Estimated by a model fitted to DFT

Pm-3m HoMg(100) on Fm-3m Ca(110) by ML-predicted r2SCAN+rVV10 → ideal work of separation (W_sep) 1.42 J/m²
hexagonal Ti3Al (0001) deposited on cubic BaMoO3 (111) by ML-predicted r2SCAN+rVV10 → ideal work of separation (W_sep) 3.22 J/m²